Neural-network predictions for possibly hypothetical materials (not simulated directly):

orthorhombic BaSnN2 [Cmce], Sn self-interstitial (Sn_i)
functional: ML-r2SCAN with HSE06 band edges
remark: further charges may be stable
transition level above valence band (+1/0): 1.89 eV

monoclinic K3Pb2NpS6 [C2/m]
functional: ML-r2SCAN
hole mass: 2.18 m_e

amorphous As29S26Sb6Se39
functional: an ML model of a learned potential
density: 3.88 g/cm³

amorphous Si0.7Al0.27La0.03OxNy (N/(N+O) = 0.28)
functional: an ML model of a learned potential
density: 2.79 g/cm³

amorphous Zn0.63Al0.37OxNy (N/(N+O) = 0.34)
functional: ML-r2SCAN
remark: a learned potential made the glass
static dielectric constant: 11.5

β-Al0.25In0.5Ga1.25O3–β-(Al0.125Ga0.875)2O3 heterointerface grown on β-In0.25Ga1.75O3(010)
functional: an ML model of a dielectric-dependent hybrid + spin-orbit coupling
remark: this method failed a lab check
hole barrier from the first layer into the second: 0.06 eV

KTa0.5Nb0.5O3–AgTa0.5Nb0.5O3 heterointerface grown on BiScO3(001)
functional: an ML model of a dielectric-dependent hybrid + spin-orbit coupling
remark: this method failed a lab check
electron barrier from the first layer into the second: 0.02 eV

amorphous P3S26Se71
functional: ML-r2SCAN with HSE06's shift
remark: a learned potential made the glass; this method failed a lab check
estimated Tauc gap: 1.67 eV